At the ML-DFT (r2SCAN) level, a (111)-oriented surface of Ag2PdLa [I4/mmm] shows a surface energy of 0.92 J/m².
At the ML-r²SCAN+rVV10 with HSE06 band edges level, monolayer PtTe2 in contact with Ru(0001) (remark: this method failed a lab check) shows an electron barrier of 1.03 eV.
According to ML-DFT (r2SCAN), the (310) surface of YHf4N5 [I4/m] has a work function of 1.86 eV.
At the ML-r²SCAN+D3 level, a-Si6As10S84 (remark: a learned potential made the glass) shows a formation energy of -0.09 eV/atom.